Estimates, from a fitted model

For each compound: ML-estimated band gap [electron-volts]; ML-estimated highest optical phonon frequency [cm-1]; ML-estimated volume per atom V₀ [Å³ per atom]; ML-estimated bulk modulus K [GPa]
Cl6 Cs1 Ge2 K1 | 3.84, 320, 31.0, 12.2
O2 S3 Sr2 Y2 | 3.50, 550, 21.3, 71
Mg0.25Ba0.75Se | 3.02, 230, 31.7, 41.4
Na8 O6 Zr1 | 4.29, 510, 13.75, 61
YTi0.1SbPd0.9 | 0.46, 210, 22.3, 92
DyNbO3.6Te0.4 | 2.11, 800, 14.40, 128
H6FeC6N2ClO2 | 2.77, 3200, 11.80, 17.3
Ge1 Li4 O7 Tb2 | 5.46, 740, 11.25, 107
Sr3Er2P4S16 | 3.14, 580, 23.4, 38.1
Lu0.2In0.8FeO3 | 2.01, 690, 11.28, 194
Co4 Dy6 Nb2 O24 Ti3 | 2.06, 790, 11.86, 163
Ho1 O6 Sr2 Ta1 | 4.62, 810, 14.06, 147
Pr0.16Gd1.84Te3 | 0.73, 170, 31.4, 54
CdCr1.7Rh0.3Se4 | 1.06, 290, 22.0, 82
Ga2 Se4 Sr1 | 2.93, 290, 26.8, 34.5
K3ErV1.8As0.2O8 (P-3m1, trigonal) | 3.51, 960, 16.22, 49.5
TiPd0.01Ni0.99Sn | 0.41, 260, 17.42, 127
Cu0.645Ga0.5842In0.0307Ge0.38S2 | 2.32, 410, 19.88, 62
Cu2Hg0.25Te0.75ZrS4 (I-42m, tetragonal) | 1.33, 380, 21.1, 53
RbNdCdSe3 | 2.44, 200, 30.6, 26.5
As1 Cs1 Eu1 S4 (Pnma, orthorhombic) | 1.62, 430, 28.4, 22.0
H1 Hg1 | 2.42, 1000, 16.08, 20.7
Mn1 Ni1 O6 Tm2 | 1.67, 650, 10.67, 189
Br10 N3 P2 S1 Sb1 | 2.32, 1000, 30.0, 10.5